Surrogate-model predictions

With estimated HSE06, we obtain for a nearest-neighbor pair of an extra, interstitial F atom and Nb on the Si site in α-quartz SiO2 (remark: shallow levels aren't counted) a thermodynamic +1/0 level above the valence band of 0.6 eV. Calculations on substitutional B on the Si site paired with interstitial N at nearest-neighbour distance in 4H-SiC with surrogate HSE06 (remark: shallow levels aren't counted) yield a thermodynamic +2/+1 level above the valence band of 0.27 eV. Calculations on a nearest-neighbor pair of an O interstitial and Mg at a Hf site in monoclinic HfO2 with ML-predicted HSE06 (remark: shallow levels aren't counted) yield a 0/-2 level, VBM-referenced of 1.73 eV. With ML-predicted HSE06, we obtain for a nearest-neighbor pair of interstitial potassium and zirconium on the aluminum site in α-Al2O3 (remark: shallow levels aren't counted) a ε(+2/+1) referenced to the valence band edge of 5.59 eV.